Machine-learning estimates, not calculations

According to ML-predicted HSE06, a Na interstitial beside substitutional Cu on the Si sublattice in silicon (remark: shallow levels aren't counted) has a ε(+1/0) referenced to the valence band edge of 0.11 eV.
At the surrogate HSE06 level, one C atom in an interstitial position paired with interstitial Zn at nearest-neighbour distance in wurtzite ZnO (remark: shallow levels aren't counted) shows a transition level above valence band (+4/+3) of 0.13 eV.
According to estimated HSE06, Al on Si's site next to a vacancy of Si in low quartz (SiO2) has a binding energy for Al_Si(0) + v_Si(0) → Al_Si–v_Si(0) of 1.82 eV.
At the surrogate HSE06 level, a complex of a Te_C substitution and Ti on the Si site in 4H-SiC shows a binding energy associated with Te_C(0) + Ti_Si(0) → Te_C–Ti_Si(0) of 1.15 eV.
At the surrogate HSE06 level, the first-neighbour pair formed by Zn on the Zr sublattice and the Cl_O substitutional defect in monoclinic ZrO2 in P21/c (remark: shallow levels aren't counted) shows a (+4/+3) level measured from the valence band maximum of 0.34 eV.
According to estimated HSE06, the first-neighbour pair formed by substitutional As on the In site and the Se-on-P substitution in zinc-blende InP in F-43m has a reaction energy gain for As_In(+1) + Se_P(+1) → As_In–Se_P(+2) of -0.3 eV.
According to ML-predicted r2SCAN, vanadium migration by the interstitial mechanism in HfO2 in P21/c (monoclinic, charge +5) has a migration barrier of 2.16 eV.
According to ML-predicted HSE06, the Ga_Al-H_i complex in wurtzite AlN in P63mc (remark: shallow levels aren't counted) has a CBM-referenced depth of ε(+1/-1) of 2.32 eV.
According to ML-estimated HSE06, the Li_i-O_i pair in alpha-Al2O3 in R-3c (remark: shallow levels aren't counted) has a position of the +1/-1 level above the VBM of 3.7 eV.
At the ML-estimated HSE06 level, Sr on Ga's site next to Zn on Ga's site in wurtzite GaN shows a neutral complex dissociation energy of 0.72 eV.
At the estimated r2SCAN level, the +1 state of interstitially diffusing Sc in zinc-blende GaAs shows a long-range migration barrier of 1.42 eV.
According to ML-predicted HSE06, the Ca_Si-Mg_Si pair in beta-Si3N4 in P63/m (remark: shallow levels aren't counted) has a -3/-4 charge-state transition energy above the VBM of 3.28 eV.
At the estimated HSE06 level, substitutional Te on the O site in the first coordination shell of an extra N atom between lattice sites in β-Ga2O3 shows a complex binding energy for total charge +1 of 0.2 eV.
According to estimated HSE06, a complex of Ga substituting for In and Na on the Ga site in InGaZnO4 in P2/m (an ordered alloy) has a binding energy associated with Ga_In(+1) + Na_Ga(+1) → Ga_In–Na_Ga(+2) of 0.34 eV.
At the ML-predicted HSE06 level, a complex of Ti at a site normally held by La and Y occupying one La site at nearest-neighbour separation in hexagonal La2O3 in P-3m1 shows a complex binding energy, Ti_La(-1) + Y_La(0) → Ti_La–Y_La(-1) of 0.13 eV.
According to surrogate HSE06, C on O's site next to Ga on N's site in Si2N2O in Cmc21 has a binding energy of the 0 complex of 1.69 eV.
At the ML-estimated HSE06 level, Fe interstitial in the 0 charge state in GeO2 in P3121 (α-quartz) shows a migration energy of 0.32 eV.
According to ML-estimated HSE06, substitutional As on the Se sublattice next to interstitial Li in 2H-WSe2 has a binding energy for E_F pinned at the conduction band's bottom of 0.51 eV.
At the surrogate r2SCAN level, As(O) diffusing via V(O), q = +1 in hafnon, HfSiO4 shows a migration energy of 2.73 eV.
According to ML-estimated HSE06, the 1NN complex of the Li-on-Sn substitution with a single F atom replacing O in rutile SnO2 has a binding energy of the complex formed via F_O(+1) + Li_Sn(+1) → F_O–Li_Sn(+2) of 0.65 eV.
At the estimated HSE06 level, the Cr_i defect as a nearest neighbour of As at a site normally held by O in rutile TiO2 shows a binding energy (attraction positive) for As_O(-1) + Cr_i(+1) → As_O–Cr_i(0) of 0.46 eV.
At the ML-HSE06 level, the Al_Cd-P_Te pair in zinc-blende CdTe in F-43m shows a binding energy for all-neutral constituents of 2.07 eV.
At the ML-predicted HSE06 level, Sc occupying one Hf site as a nearest neighbour of a single Si atom replacing Zr in HfZrO4 in Pc (an ordered alloy) shows an energy released by the reaction Sc_Hf(-1) + Si_Zr(-2) → Sc_Hf–Si_Zr(-3) of -0.13 eV.
According to estimated HSE06, Lu at a site normally held by Ce adjacent to the F_O substitutional defect in ceria (CeO2) has a binding energy of the +1 complex of 0.22 eV.